compound	symmetry	case	method	remark	result
Immm LiC(101) on Pnma Sb2S3(100)	-	-	ML-r2SCAN+rVV10	this method failed a lab check	work of separation 0.2 J/m²
amorphous Al0.47B0.38La0.15O1.5	-	-	ML-r2SCAN with HSE06's shift	a learned potential made the glass; this method failed a lab check	predicted Tauc gap 6.6 eV
monoclinic Ba2NpVS6	C2/m, no. 12	(001) surface plane	ML-r2SCAN+rVV10	-	work function 4.2 eV
cubic ZnSe(110)/tetragonal Sr4As2O(001) heterojunction, coincidence cell 3	-	-	ML-r2SCAN+rVV10 with HSE06 band edges	-	valence offset (film less substrate) -1.0 eV
monoclinic Zn2CoMo2O8	C2/c, no. 15	-	ML-r2SCAN+U	without LO-TO splitting	highest zone-center phonon frequency 816 cm-1
amorphous SiO2/HfO2 interface modified by an oxide layer of 75 at.% Yb and 25 at.% Al on a cation basis	-	-	ML-DFT (r2SCAN)	a learned potential made the glass; this method failed a lab check; the HfO2 is largely crystalline	threshold shift -0.19 V
amorphous Si0.55Sc0.31Al0.08Y0.06O1.775	-	-	an ML model of a learned potential	-	density 2.9 g/cm³
rhombohedral Li8Zn2P2S3	R-3m, no. 166	-	ML-hybrid DFT (HSE06)	-	predicted band gap 2.1 eV
La3Ir2Zr6	Immm	-	ML-DFT (r2SCAN)	-	predicted band gap 0.0 eV
tetragonal SmPt3Ge	P4mm, no. 99	(111) surface plane	ML-RPBE	-	adsorption energy of H by RPBE -0.3 eV
Fd-3m LaMg2(111) on R-3m BaSiF6(11-20)	-	-	ML-r2SCAN+rVV10 with HSE06 band edges	this method failed a lab check	electron barrier 2.5 eV
VMnAl	P3m1	-	ML-DFT (r2SCAN)	-	predicted band gap 0.0 eV
AlGaN (Al content 37.5%)/InAlN (In content 18.75%), coherently strained to (0001)-oriented In0.1875Ga0.8125N	-	-	ML-HSE06 + spin-orbit coupling	this method failed a lab check	hole barrier from the first layer into the second 0.1 eV
C15 NdMg2(110) on an orthorhombic FeP2(010) substrate	-	-	ML-r2SCAN+rVV10	this method failed a lab check	work of separation 2.6 J/m²
C5H5Br2N3	Pbcn	-	ML-r2SCAN+rVV10	-	hole mass 4 m_e
monoclinic ThNb2O7	C2/m, no. 12	-	ML-DFT (r2SCAN)	-	electronic permittivity 5.1
Hg0.5Zn0.3125Mg0.1875Se/In0.6875Ga0.3125As0.5P0.5 on ZnTe(001)	-	-	ML-HSE06 + spin-orbit coupling	this method failed a lab check	electron barrier from the first layer into the second 0.2 eV
NaSr4Sc2B8O18ICl2	P42nm	-	ML-DFT (r2SCAN)	-	static dielectric constant 9
barite (BaSO4)	-	Sm-for-Ba substitution (Sm_Ba), growth conditions most conducive to defect formation	ML-r2SCAN with HSE06 band edges	further charges may be stable	formation energy with Fermi level in mid gap 1.1 eV
cubic BaSe	Fm-3m, no. 225	Se interstitial migration, path: the easiest	ML-r2SCAN+rVV10 on a learned potential's paths	-	migration barrier 0.2 eV
amorphous Si0.92Ca0.08O1.92	-	-	an ML model of a learned potential	-	density 2.3 g/cm³
CaSc2TiO6	R3	Mn on Ca's site	ML-hybrid DFT (HSE06)	further charges may be stable	transition level above valence band (+1/0) 2.6 eV
β-Al1.25In0.25Ga0.5O3/β-Al1.25Ga0.75O3 on β-Al1.25In0.5Ga0.25O3(−201)	-	-	an ML model of a dielectric-dependent hybrid + spin-orbit coupling	this method failed a lab check	hole barrier from the first layer into the second 0.1 eV
Sc6LiTe2	P4/m	-	ML-DFT (r2SCAN)	-	bulk modulus 62 GPa
AuIn2(111)/ML SnSe junction	-	-	ML-r2SCAN+rVV10	-	unrelaxed work of separation 0.6 J/m²
IrTa3O9	P6322	-	ML-r2SCANh	-	static dielectric constant 37
hexagonal Be(0001) on a cubic TbNiSb(110) substrate	-	-	ML-r2SCAN+rVV10	this method failed a lab check	work of separation 2.2 J/m²
Ga2Fe16Ni2B4C	R3m	neutral B vacancy, B-rich	ML-DFT (r2SCAN)	-	formation energy 1.3 eV
amorphous C47La29Sc24 (ρ = 2.856 g/cm³)	-	-	ML-DFT (r2SCAN)	a learned potential made the glass	static dielectric constant 18
triclinic Sc6Al2Ga7C3	P-1, no. 2	-	ML-DFT (r2SCAN)	-	phonon-limited resistivity at 300 K 44 μΩ cm
Cu4MgO3	P-4m2	(112) surface	ML-r2SCAN+U+rVV10	-	surface energy 1.0 J/m2
amorphous B70Bi17Gd13 oxide	-	-	ML-r2SCAN with HSE06's shift	a learned potential made the glass; this method failed a lab check	predicted Tauc gap 4.8 eV